Surrogate-model predictions

tungstenite (WS2) [P63/mmc], O_S substitutional defect paired with one Cd atom in place of a host W atom at nearest-neighbour distance | ML-HSE06 (remark: shallow levels aren't counted) | 0/-1 level, VBM-referenced 0.34 eV
theta-Al2O3, N_O-C_i complex | estimated HSE06 (remark: shallow levels aren't counted) | ε(-1/-3) above the valence band maximum 5.91 eV
ferroelectric orthorhombic HfO2, single Al atom replacing Hf next to substitutional S on the O site | ML-predicted HSE06 | charge-conserving binding energy for Al_Hf(-1) + S_O(+2) → Al_Hf–S_O(+1) 1.85 eV
zircon, ZrSiO4, Mo on Zr's site next to Ti on Si's site | surrogate HSE06 | neutral-state association energy 0.28 eV
HfSiO4, +4 state of Mo on interstitial sites, zircon-type | ML-r2SCAN | rate-limiting migration barrier 1.12 eV
4H-SiC, Al on the Si sublattice and a single Al atom replacing Si side by side | ML-estimated HSE06 | binding energy (positive if they attract) (Fermi level at the conduction band's bottom) -0.52 eV
β-Ga2O3 [C2/m], Mg_Ga-Mo_Ga pair | ML-estimated HSE06 (remark: shallow levels aren't counted) | energy of the 0/-1 transition above the valence band top 3.6 eV
hexagonal gallium mononitride, C dopant on a N site complexed with an interstitial vanadium atom | surrogate HSE06 | E_bind for C_N[−] + vanadium_i[3+] ⇌ (C_N–vanadium_i)[2+] (positive = bound) 2.31 eV
Hf0.5Zr0.5O2 in hafnia's polar orthorhombic form, with Hf and Zr in alternate (001) planes, first-neighbour pair formed by the Ti-on-Hf substitution and the C-on-Hf substitution | ML-estimated HSE06 (remark: shallow levels aren't counted) | -3/-5 level below the conduction band minimum 0.48 eV
LaAlO3 [R-3c], migration of interstitial manganese, rhombohedral, charge +1 | surrogate r2SCAN | migration energy 1.44 eV
crystalline InGaZnO4, with Ga and Zn ordered in rows, extra, interstitial H atom paired with an extra, interstitial N atom | ML-estimated HSE06 (remark: shallow levels aren't counted) | +1/0 level relative to the VBM 1.36 eV
zinc-blende GaP [F-43m], nearest-neighbour configuration of a vacancy on the P sublattice and Y occupying one Ga site | ML-predicted HSE06 | equilibrium binding energy at mid-gap 0.88 eV
rutile SnO2, Si on Sn's site next to interstitial Ni | ML-estimated HSE06 | binding energy for Si_Sn(0) + Ni_i(+2) → Si_Sn–Ni_i(+2) 0.84 eV
bixbyite In2O3, Lu interstitial in charge state +3 | ML-predicted HSE06 | activation energy for migration 1.79 eV
zinc-blende SiGe, Si-site Sb complexed with a vanadium interstitial defect, ordered alloy structure | ML-hybrid DFT (HSE06) | pairing energy (neutral defects, energy released on pairing) 0.37 eV
fluorite CaF2, nearest-neighbour configuration of a vacant Ca site and the K_i defect | surrogate HSE06 | fixed-charge binding energy (q = 0) 1.83 eV
α-quartz SiO2, Cd in place of one Si atom next to a Te_O substitution | ML-HSE06 (remark: shallow levels aren't counted) | transition level for -1/-2 relative to the VBM 4.89 eV
zinc-blende ZnSe, P interstitial carrying total charge +1 | ML-predicted HSE06 | migration barrier 0.79 eV
2H-MoS2, nearest-neighbor pair of a Si atom occupying a Mo site and O replacing a S atom | ML-predicted HSE06 (remark: shallow levels aren't counted) | thermodynamic -1/-2 level above the valence band 0.81 eV
Si-I, Ag on Si's site next to a vacancy of Si | surrogate HSE06 | binding energy (Fermi level at mid-gap) 3.18 eV
GeO2 [P42/mnm], As migration by the interstitial mechanism, rutile, charge +3 | ML-predicted r2SCAN | rate-limiting migration barrier 1.78 eV
zinc-blende GaSb, Si(i) with charge -2 | ML-estimated r2SCAN | rate-limiting migration barrier 0.85 eV
bixbyite Y2O3, interstitial N atoms carrying total charge -1 | estimated HSE06 | migration barrier 1.57 eV
In0.5Ga0.5As, with In and Ga in alternate (001) planes (the real alloy is mostly random), Ni(i) in charge state +2 | estimated r2SCAN | long-range migration barrier 0.53 eV
C, F substituting C and migrating via a C vacancy, q = -1, diamond-cubic | ML-estimated r2SCAN | migration energy 5.09 eV
hexagonal La2O3, C on La's site next to C on O's site | estimated HSE06 | pair binding energy (C_La(+1) + C_O(+6) → C_La–C_O(+7)) 1.64 eV
wurtzite AlN, S on N's site next to interstitial Fe | ML-estimated HSE06 | association energy for S_N(+1) + Fe_i(+1) → S_N–Fe_i(+2) -0.69 eV
ceria (CeO2) [Fm-3m], nearest-neighbor pair of an extra, interstitial nitrogen atom and substitutional fluorine on the oxygen sublattice | ML-HSE06 (remark: shallow levels aren't counted) | transition level above valence band (+3/+2) 1.59 eV
zinc-blende AlAs, beryllium on the aluminum site paired with potassium replacing an aluminum atom | ML-predicted HSE06 | binding energy (positive if they attract) (between neutral defects) 0.69 eV
germanium, C in place of one Ge atom next to an extra, interstitial Cr atom | ML-estimated HSE06 (remark: shallow levels aren't counted) | (+1/0) level measured from the valence band maximum 0.49 eV
BN [F-43m], Ni on B's site next to interstitial vanadium (V, which isn't a vacancy) | estimated HSE06 (remark: shallow levels aren't counted) | transition level above valence band (0/-1) 4.21 eV
MgO, -1 state of Sb_Mg with a neighbouring V_Mg, rock-salt | ML-HSE06 | migration energy 2.76 eV